Estimated by a model fitted to DFT

zinc-blende ZnTe, Co atom at an interstitial site in charge state +2 by surrogate HSE06 => kinetic barrier to long-range diffusion 0.51 eV
monoclinic HfO2, interstitial Co next to interstitial F by ML-estimated HSE06 => defect-pair binding energy for Co_i(0) + F_i(-1) → Co_i–F_i(-1) 0.32 eV
α-Al2O3, tin in place of one aluminum atom paired with interstitial cobalt by surrogate HSE06 => binding energy (positive if they attract) (Sn_Al(+1) + Co_i(+1) → Sn_Al–Co_i(+2)) -0.36 eV
HfZrO4 (space group Pc), C_O-Sr_Hf complex, an ordered alloy by ML-HSE06 (remark: shallow levels aren't counted) => E(-1/-2) − E_VBM 3.5 eV
beta-Si3N4 (space group P63/m), complex of substitutional Fe on the Si sublattice and a K atom at an interstitial site by estimated HSE06 => binding energy of the neutral pair 5.29 eV
sinoite (Si2N2O), nearest-neighbour configuration of B at a site normally held by Si and Se at a site normally held by N by ML-predicted HSE06 => charge-conserving binding energy for B_Si(0) + Se_N(+1) → B_Si–Se_N(+1) 1.05 eV
baddeleyite (ZrO2), Cu_Zr-H_i pair by ML-HSE06 => complex binding energy, Cu_Zr(0) + H_i(+1) → Cu_Zr–H_i(+1) 0.67 eV
β-Ga2O3, complex of the Si-on-Ga substitution and the Cu interstitial at nearest-neighbour separation by ML-predicted HSE06 => binding energy (attraction positive) for Si_Ga(+1) + Cu_i(-1) → Si_Ga–Cu_i(0) 0.66 eV
α-GaN, C interstitial defect adjacent to a vanadium interstitial defect by ML-estimated hybrid DFT (HSE06) (remark: shallow levels aren't counted) => (3+/2+) triple donor level above the valence band 0.81 eV
cubic Y2O3, Cl on the O site paired with Nb replacing an Y atom by estimated HSE06 => charge-conserving binding energy for Cl_O(0) + Nb_Y(0) → Cl_O–Nb_Y(0) 0.78 eV
quartz (SiO2) (space group P3221), lutetium substituting for silicon next to tellurium on the oxygen site by ML-predicted HSE06 => energy gain upon Lu_Si(-1) + Te_O(0) → Lu_Si–Te_O(-1) 0.75 eV
zinc-blende InP, As atom occupying an In site paired with a missing P atom by surrogate HSE06 => binding energy (positive if they attract) (As_In(+1) + v_P(+1) → As_In–v_P(+2)) 0.69 eV